# Estimates from a network trained on simulations for materials that may not exist (not simulated directly)

Task: estimate the ML-HSE06+SOC result for ZnSe0.625Te0.375/GaAs0.125P0.875 on GaAs(001).
Answer: predicted band gap of ZnSe0.625Te0.375 1.84 eV

Task: estimate the ML-HSE06+SOC result for the interface of In0.25Al0.4375Ga0.3125N with In0.1875Al0.5625Ga0.25N on GaN(0001).
Answer: predicted band gap of In0.25Al0.4375Ga0.3125N 3.00 eV

Task: estimate the ML-HSE06+SOC result for the interface of InAsSb (Sb fraction 0.25) with In0.25Al0.5625Ga0.1875As0.5Sb0.5 on GaSb(001).
Answer: predicted band gap of InAs0.75Sb0.25 0.100 eV

Task: estimate the ML-HSE06+SOC result for the interface of In0.5Al0.375Ga0.125As with gallium arsenide on AlAs0.875Sb0.125(001).
Answer: predicted band gap of In0.5Al0.375Ga0.125As 1.27 eV

Q: What does ML-HSE06+SOC give for the interface of InAsSb (Sb fraction 0.25) with ZnCdTe (Zn fraction 0.8125) on GaSb(001)?
A: The predicted band gap of InAs0.75Sb0.25 is 0.100 eV.

Task: estimate the ML-HSE06+SOC result for the interface of aluminum arsenide with SiGe (Ge fraction 0.875) on Si0.0625Ge0.9375(110).
Answer: predicted band gap of AlAs 1.96 eV

Q: What does ML-HSE06+SOC give for the interface of InAlAs (In fraction 0.5625) with CdMgSe (Cd fraction 0.0625) on InP(110)?
A: The predicted band gap of In0.5625Al0.4375As is 1.29 eV.

Task: estimate the ML-HSE06+SOC result for GaAs/Zn0.375Cd0.625S on GaAs(001).
Answer: predicted band gap of GaAs 1.32 eV

Q: What does ML-HSE06+SOC give for In0.25Al0.75As/In0.5625Ga0.4375P on In0.625Al0.375As(001)?
A: The predicted band gap of In0.25Al0.75As is 1.67 eV.

Q: What does ML-HSE06+SOC give for GaSb/Cd0.6875Mg0.3125S0.75Te0.25 on GaSb(001)?
A: The predicted band gap of GaSb is 0.60 eV.

Q: What does ML-HSE06+SOC give for the interface of In0.5Ga0.5As0.3125P0.6875 with indium phosphide on GaSb(001)?
A: The predicted band gap of In0.5Ga0.5As0.3125P0.6875 is 0.520 eV.

Q: What does ML-HSE06+SOC give for the interface of gallium phosphide with SiGe (Ge fraction 0.6875) on GaP0.5Sb0.5(001)?
A: The predicted band gap of GaP is 1.03 eV.

Q: What does ML-HSE06+SOC give for the interface of GaAsP (P fraction 0.375) with InAsP (P fraction 0.375) on Ge(110)?
A: The predicted band gap of GaAs0.625P0.375 is 1.55 eV.

Task: estimate the ML-HSE06+SOC result for the interface of GaAsSb (Sb fraction 0.0625) with InGaP (In fraction 0.1875) on GaAs(001).
Answer: predicted band gap of GaAs0.9375Sb0.0625 1.15 eV

Q: What does ML-HSE06+SOC give for the interface of SiGe (Ge fraction 0.25) with SiGe (Ge fraction 0.46875) on GaAs(001)?
A: The predicted band gap of Si0.75Ge0.25 is 0.74 eV.

Q: What does ML-HSE06+SOC give for the interface of Al0.875Ga0.125As0.8125P0.1875 with InGaP (In fraction 0.625) on GaAs(110)?
A: The predicted band gap of Al0.875Ga0.125As0.8125P0.1875 is 1.98 eV.

Task: estimate the ML-HSE06+SOC result for the interface of Hg0.1875Zn0.8125S0.4375Se0.5625 with SiGe (Ge fraction 0.5625) on GaAs(110).
Answer: predicted band gap of Hg0.1875Zn0.8125S0.4375Se0.5625 1.94 eV

Task: estimate the ML-HSE06+SOC result for the interface of CdZnO (Cd fraction 0.125) with AlGaN (Al fraction 0.625) on GaN(0001).
Answer: predicted band gap of Cd0.125Zn0.875O 2.07 eV

Q: What does ML-HSE06+SOC give for the interface of GaAsSb (Sb fraction 0.625) with MgSSe (Se fraction 0.0625) on Al0.375Ga0.625As(110)?
A: The predicted band gap of GaAs0.375Sb0.625 is 0.58 eV.

Q: What does ML-HSE06+SOC give for the interface of In0.5Al0.375Ga0.125As with indium arsenide on InAs(001)?
A: The predicted band gap of In0.5Al0.375Ga0.125As is 0.76 eV.

Q: What does ML-HSE06+SOC give for In0.1875Ga0.8125As0.375P0.625/AlAs on GaAs(001)?
A: The predicted band gap of In0.1875Ga0.8125As0.375P0.625 is 1.70 eV.

Q: What does ML-HSE06+SOC give for the interface of In0.25Ga0.75As0.0625Sb0.9375 with InAlAs (In fraction 0.875) on GaSb(110)?
A: The predicted band gap of In0.25Ga0.75As0.0625Sb0.9375 is 0.376 eV.

Q: What does ML-HSE06+SOC give for the interface of AlAsSb (Sb fraction 0.1875) with GaAsSb (Sb fraction 0.25) on InSb(001)?
A: The predicted band gap of AlAs0.8125Sb0.1875 is 0.294 eV.

Task: estimate the ML-HSE06+SOC result for the interface of AlGaAs (Al fraction 0.5) with MgSSe (Se fraction 0.5625) on GaAs(110).
Answer: predicted band gap of Al0.5Ga0.5As 1.97 eV